Estimates, from a fitted model

# ML-estimated elastic constant C12 [gigapascals]; ML-estimated highest phonon frequency [cm⁻¹]; ML-estimated Debye characteristic temperature [K]
Al0.9P0.1, 52 360 430
Nb0.84Mo0.16 (#229), 139 230 290
Tb2Ga3P5S20, 14.0 590 250
YLiRb2Cl6, 12.6 300 220
ZnBr, 18.8 270 160
Ce0.85Pr0.15, 14.5 180 130
ClLaSe, 47.3 230 260
Al0.99Ba0.01CO3, 90 1500 740
NaPrBr4, 15.0 190 160
NaSn3NO6, 81 980 410
Nb3Ca5O12F, 68 870 480
Be10TeGe3O19, 117 1100 710
YbSeCl, 17.2 230 190
GaPd3, 145 220 300
ZnRbCl3, 10.8 310 170
ordered Rb0.5Cs0.5Br, 7.4 90 140